# A fitted model's guesses for known or invented materials (not calculations)

According to ML-r²SCAN, In6Sn3Sb6IrO33 in Pnnm has a hole mass (along c) of 5.6 m_e.

According to ML-r2SCAN+rVV10, Y4ReAg2OsCl10 in Cm has a hole mass (along c) of 1.63 m_e.

According to ML-r²SCAN, Cs2PbF6 in P-3m1 has a hole mass (along c) of 17.6 m_e.

According to ML-r2SCAN+rVV10, NaAl2PSe2 in I-4m2 has a hole mass (along c) of 5.5 m_e.

According to ML-r²SCAN, Al48ZrGe11O96 in C2/m has a hole mass (along c) of 4.6 m_e.

According to ML-r²SCAN, Hg2(SeO3)F2 in Pnma has a hole mass (along c) of 3.7 m_e.

At the ML-r²SCAN level, FrYF4 in Cmcm shows a hole mass (along c) of 7.7 m_e.

At the ML-r2SCAN+rVV10 level, Cs3GaHg2Cl8 in P-3m1 shows a hole mass (along c) of 3.1 m_e.

According to ML-r²SCAN, LaAgOTe in Cmme has a hole mass (along c) of 0.93 m_e.

According to ML-r²SCAN, RbCo in I4_1/acd has a hole mass (along c) of 5.3 m_e.

At the ML-r2SCAN+U+rVV10 level, RbBi2MoBr3Cl4 in C2/c shows a hole mass (along c) of 1.35 m_e.

According to ML-r2SCAN+rVV10, Ba2Ta2S7 in C2/m has a hole mass (along c) of 1.29 m_e.